Estimates, from a fitted model

For each compound: ML-estimated average atomic volume [Å³/atom]; ML-estimated enthalpy of formation ΔH_f [eV atom⁻¹]; ML-estimated Vickers hardness H_V [GPa]
K₂SiH₆Br₂O₄F₆ | 13.72 -1.84 1.02
V3NiN | 11.41 -0.63 9.4
K₂Sn₂O₅ | 15.57 -1.93 4.29
Sc3HIr | 16.75 -0.77 6.0
K₂TeH₁₀Br₂O₁₄ | 12.20 -0.85 0.95
La₃YO₆ | 17.22 -3.78 6.5
RbIBr2 | 37.8 -1.12 0.405
KTa(AsO4)2 | 15.59 -2.06 4.27
BaFe₃Sn₆ | 21.8 -0.20 3.85
BaNiBP₂H₃O₁₀ | 10.51 -2.25 5.3
RbCdCl₄ (C2/c, no. 15) | 29.8 -1.57 0.54
Sm₂MnGaO₆ | 11.61 -3.02 12.1
Pr₃In₅S₁₂ | 22.7 -1.36 2.92
H9C3SeIBr2 | 15.02 -0.17 0.97
rubidium lead fluoride (RbPbF₃) (Pm-3m, no. 221) | 21.1 -2.57 1.29
RbSn2As3O12 | 14.75 -1.72 4.95